Estimated by a model fitted to DFT

At the ML-predicted r2SCAN+rVV10 level, SiO₂ (100) (P4₁2₁2) grown on SrZrN₂ (10-14) (R-3m) shows an ideal work of separation of 2.66 J/m^2.